Estimated by a model fitted to DFT

estimated r2SCAN+rVV10 predicts that the monoclinic Ni$_5$Ge$_3$ (100)/half-Heusler TmNiSb (110) interface (remark: this method failed a lab check: work of separation) has a work of separation of 2.7 J/m².

estimated r2SCAN+rVV10 predicts that the cubic TiPtGe (100)/cubic SrS (100) interface has a work of separation of 1.42 J/m².

estimated r2SCAN+rVV10 gives the bcc Mo (100)/wolframite InNbO$_4$ (11$\bar{1}$) interface (remark: this method failed a lab check: work of separation) a work of separation of 2.58 J/m².

estimated r2SCAN+rVV10 gives the hexagonal La (0001)/rock-salt NdTe (100) interface a work of separation of 1.35 J/m².

estimated r2SCAN+rVV10 gives the hexagonal Ti$_2$InN (10$\bar{1}$0)/tetragonal ScVO$_4$ (110) interface (remark: this method failed a lab check: work of separation) a work of separation of 1.27 J/m².

estimated r2SCAN+rVV10 predicts that the cubic YB$_6$ (111)/rhombohedral IrF$_3$ (0001) interface (remark: this method failed a lab check: work of separation) has a work of separation of 3.02 J/m².

estimated r2SCAN+rVV10 predicts that Pnma HfSi(001) on Pnnm Ti2Se(110) has a work of separation of 3.04 J/m².

estimated r2SCAN+rVV10 gives the antifluorite Ir$_2$P (111)/fcc Pd (111) interface a work of separation of 3.58 J/m².

estimated r2SCAN+rVV10 gives the cubic MgAu (111)/hexagonal SrPd$_5$ (0001) interface a work of separation of 3.09 J/m².

estimated r2SCAN+rVV10 gives the hexagonal PbI$_2$ (0001)/chalcopyrite-type CuPN$_2$ (100) interface a work of separation of 0.48 J/m².

estimated r2SCAN+rVV10 gives C2/m ZnV2O6(001) on R-3c AlF3(01-12) a work of separation of 0.73 J/m².

estimated r2SCAN+rVV10 predicts that the hexagonal Nb$_3$Se$_4$ (10$\bar{1}$0)/orthorhombic VB (010) interface has a work of separation of 2.42 J/m².

estimated r2SCAN+rVV10 predicts that the trigonal Co$_2$AlSi$_2$ (01$\bar{1}$1)/tetragonal ZrO$_2$ (001) interface (remark: this method failed a lab check: work of separation) has a work of separation of 1.37 J/m².

estimated r2SCAN+rVV10 gives the tetragonal Nb$_{21}$S$_8$ (110)/hexagonal YCu$_5$ (10$\bar{1}$0) interface a work of separation of 3.41 J/m².

estimated r2SCAN+rVV10 predicts that the B2 VTc (111)/cubic Nb$_3$Ge (111) interface has a work of separation of 5.77 J/m².

estimated r2SCAN+rVV10 predicts that the orthorhombic NiGe (101)/tetragonal Mo$_3$B$_2$ (100) interface has a work of separation of 3.94 J/m².

estimated r2SCAN+rVV10 gives the hexagonal TaB$_2$ (10$\bar{1}$2)/cubic YMg (100) interface a work of separation of 3.4 J/m².

estimated r2SCAN+rVV10 gives the tetragonal MoO$_2$ (100)/cubic TbHg (100) interface a work of separation of 3.74 J/m².

estimated r2SCAN+rVV10 predicts that the TiSi$_2$ (001) (Cmcm)/rhombohedral Bi$_4$Te$_3$ (10$\bar{1}$1) interface (remark: this method failed a lab check: work of separation) has a work of separation of 1.16 J/m².

estimated r2SCAN+rVV10 predicts that the orthorhombic PdGe (101)/cubic YN (100) interface (remark: this method failed a lab check: work of separation) has a work of separation of 1.48 J/m².

estimated r2SCAN+rVV10 predicts that the tetragonal CoPt (100)/rhombohedral Sr$_3$P$_2$O$_8$ (01$\bar{1}$2) interface (remark: this method failed a lab check: work of separation) has a work of separation of 0.81 J/m².

estimated r2SCAN+rVV10 gives Pm-3m LaZn(110) on P-31m BaSb2O6(10-11) (remark: this method failed a lab check: work of separation) a work of separation of 2.91 J/m².

estimated r2SCAN+rVV10 predicts that the B2 YAg (100)/cubic Ni$_3$Ge (110) interface has a work of separation of 3.93 J/m².

estimated r2SCAN+rVV10 gives the hexagonal WC (10$\bar{1}$0)/tetragonal KrF$_2$ (112) interface (remark: this method failed a lab check: work of separation) a work of separation of 2.06 J/m².